niobium vanadium boride (Nb<sub>2</sub>V<sub>3</sub>B<sub>6</sub>) (Cmmm, no. 65)
functional: ML-r2SCAN
K<sub>0</sub>: 284 GPa

lanthanum nickel telluride (La<sub>7</sub>Ni<sub>2</sub>Te<sub>2</sub>) (Imm2, no. 44)
functional: ML-r2SCAN
K<sub>0</sub>: 44.2 GPa